- Fe20Li20InSi19 [P4]: ML-DFT-r2SCAN predicted band gap 0.0 eV
- Ta(110) bonded to SrF₂(111) (fluorite type): ML-r2SCAN+rVV10 with HSE06 band edges n-type barrier height 2.5 eV
- La₀.₅Al₀.₃₇Si₀.₁₃O₁.₅₆₅ glass: ML-DFT-r2SCAN (remark: a learned potential made the glass) form. energy -3.4 eV/atom
- Nb₀.₉₁In₀.₀₉OxNy glass (N/(N+O) = 0.19): ML-r2SCAN with HSE06's shift (remark: a learned potential made the glass; this method failed a lab check) predicted Tauc gap energy ET 3.4 eV
- TlSc₃Se₄ [I4/mmm]: ML-LAK predicted band gap 0.0 eV
- amorphous Si80Al16B4 oxide: ML-r2SCAN+rVV10 (remark: a learned potential made the glass) energy of formation from the elements -3.0 eV/atom
- YSb/Si(001) stack, with Se segregation: ML-r2SCAN with HSE06 band edges (remark: this method failed a lab check) n-type barrier height 0.3 eV
- BaMg₅As₄ [P3̄m1], Mn(Mg) center: ML-r2SCAN with HSE06 band edges (remark: further charges may be stable) E(-/0) - E_VBM 1.3 eV
- SnMo2O5 [P42/n]: ML-r2SCAN+U (remark: without LO-TO splitting) ω_max(Γ) 794 cm-1
- TiCo2Ga on AlN(0001): ML-DFT-r2SCAN specific interface energy γi 2.5 J m⁻²
- molybdenum trichloride(001) slab [C2]: ML-r2SCAN+U surface energy per unit area 0.1 J m⁻²
- amorphous Mg83Cr11Ca6 oxide: ML-r2SCAN+rVV10 (remark: a learned potential made the glass) elastic modulus (E) 116 GPa
- Ta₀.₅₁Al₀.₂₇Nb₀.₂₂O₂.₂₃ glass: ML-r2SCAN+rVV10 (remark: a learned potential made the glass) density ρ 5.9 g/cm³
- V5MoRu2 [I4/mmm]: ML-DFT-r2SCAN unscreened plasma frequency 5.1 eV
- P4/nmm SrTiN2(001) on F-43m AlAs(110): ML-r2SCAN+rVV10 with HSE06 band edges valence-band edge of the film above that of the substrate 0.6 eV
- Mg3ZnGa [C2/m]: ML-DFT-r2SCAN unscreened plasma frequency 6.3 eV
- Ca₂SiSe₄ [Ama2]: ML-r2SCAN+rVV10 predicted band gap 2.7 eV
- Sr₂Pt₇GaP₃ [I4̄m2]: ML-DFT-r2SCAN predicted band gap 0.0 eV
- AlP/GaAs0.5P0.5 on In0.6875Ga0.3125P(001): ML-HSE06 + SOC (remark: this method failed a lab check) conduction-band edge of the second layer above that of the first layer 0.5 eV
- AlTi₄N₃(0001) (P6₃/mmc) covered by ZnTe(110) (F4̄3m): ML-r2SCAN+rVV10 (remark: this method failed a lab check) ideal work of separation 2.4 J m⁻²
- Ta₀.₄₈Si₀.₃₆Y₀.₁₆O₂.₁₆ glass: ML-DFT-HSE06 (remark: a learned potential made the glass) predicted E_gap (incl. tail states) 5.0 eV
- GaAsSb (Sb content 87.5%)/Al₀.₁₈₇₅Ga₀.₈₁₂₅As₀.₇₅P₀.₂₅ heterojunction (substrate: InAs₀.₉₃₇₅P₀.₀₆₂₅(001)): ML-HSE06 + SOC (remark: this method failed a lab check) valence-band edge of the first layer above that of the second layer 0.4 eV
- LaMg₂Ag₃Au₂O₄F₈ [I4̄]: ML-DFT-r2SCAN (remark: without LO-TO splitting) ω_max(Γ) 668 cm-1
- Pmc21 ScAlN2(100) [wurtzite (11-20)] on Pnma YAlO3(110): ML-r2SCAN+rVV10 (remark: this method failed a lab check) ideal work of separation 2.2 J m⁻²